Estimates, from a fitted model

Each compound, then its ML-estimated static dielectric constant
LiZnP0.38V0.62O4 = 8.4
Ca2LaGaO5 = 20.1
Sr3H4CO7 = 8.3
NaP2O5 = 5.5
NaTa0.2Nb0.8O3 = 52
CaHf(GeO3)3 = 10.2
K2Li3InO4 = 10.2
KInS2O8 = 7.0
TmO(OH) = 13.4
Ba0.61Eu0.39TiO3 (Pm-3m) = 204
Mg2GeH8O8 (P2_1/c) = 7.2
Ba2Nb2O7 = 52
BaLa2Fe2Te5S = 24.0
Na3SrV5O15 = 8.3
Re0.16W0.84O3 = 56
Sr2TbNbO6 = 28.9
Y15Ce6S21Te7 = 16.4
ordered Cs0.75Rb0.25Cl = 6.7
Bi(AlO2)3 = 12.5
InCoS3 (Pnma) = 15.7
Cr2GeO4 = 12.4
Ba2Mg0.93Zn0.07WO6 = 18.5
Ba4LaGa3O10 = 16.3
BaTi0.7Sn0.3Ge3O9 (P-6c2) = 10.7
Ca2LaNbTe6 = 22.7
SrSnGeO5 = 14.1
CdGe2(AlO4)2 = 6.8
Rb6HoB3O9 = 8.1
ErRhO3 = 14.4
TaAsPb4O8 = 64
ErLuO3 (Pnma) = 21.0
Ba2InNbLa0.0353Eu0.0007O6.054 = 30.7